Approximate values from a learned model for materials that may not exist (not simulated directly)

orthorhombic MoSi₂Te₄ in Immm, No. 71 by ML-r²SCAN → room-temperature resistivity 78 micro-ohm cm
orthorhombic Co₂SrO₄ in Pccn, No. 56, (110) surface by ML-r²SCAN → IP 3.61 eV
HfGeO₄ (2L) by ML-r2SCAN+rVV10 (remark: this method failed a lab check) → work of separation 0.414 J/m²
tetragonal WBaO₄ in I4₁/a, No. 88, barium vacancy (V_Ba) diffusion, ion charge: 2, path: the easiest by ML-HSE06 on a learned potential's paths → diffusion barrier 1.48 eV